Surrogate-model predictions

The Al_Hf-Cu_i pair in monoclinic HfO2 was studied in surrogate HSE06 (remark: shallow levels aren't counted), where its energy of the 0/-2 transition above the valence band top equals 5.15 eV.